Estimates for ideal, clean interfaces

At the surrogate r2SCAN+rVV10 level, tetragonal TiAl(110) grown on trigonal SrMg2N2(10-11) (remark: this method failed a lab check: work of separation) shows a work of separation of 1.11 J/m². According to surrogate r2SCAN+rVV10, β-WP2(010) grown on rhombohedral Ga2O3(01-12) (remark: this method failed a lab check: work of separation) has a work of separation of 0.83 J/m². At the surrogate r2SCAN+rVV10 level, hexagonal YCu5(10-10) grown on β-BaCu4S3(010) (remark: this method failed a lab check: work of separation) shows a work of separation of 1.63 J/m². According to surrogate r2SCAN+rVV10, hexagonal Ru(10-10) grown on tetragonal Sn(100) has a work of separation of 3.53 J/m². At the surrogate r2SCAN+rVV10 level, tetragonal ZrSiS(001) grown on tetragonal Fe2B(101) shows a work of separation of 1.32 J/m². According to surrogate r2SCAN+rVV10, hexagonal Nd(0001) grown on cubic ZrIr3(111) has a work of separation of 3.63 J/m². According to surrogate r2SCAN+rVV10, the WO3(001)/NiAl(110) interface (remark: this method failed a lab check: a work of adhesion's change between two substrates) has a work of separation of 1.16 J/m². At the surrogate r2SCAN+rVV10 level, tetragonal Ba2CaWO6(110) grown on monoclinic AlNbO4(001) shows a work of separation of 1.1 J/m². At the surrogate r2SCAN+rVV10 level, cubic ScPt3(100) grown on cubic SrZrO3(110) (remark: this method failed a lab check: work of separation) shows a work of separation of 1.87 J/m². At the surrogate r2SCAN+rVV10 level, tetragonal Hf2Si(211) grown on cubic AuZn(110) shows a work of separation of 3.04 J/m². At the surrogate r2SCAN+rVV10 level, Pnnm Pd2B(010) on I4/mcm W5Si3(100) shows a work of separation of 3.43 J/m². According to surrogate r2SCAN+rVV10, tetragonal CuGaS2(110) grown on cubic CsAu(110) has a work of separation of 0.72 J/m².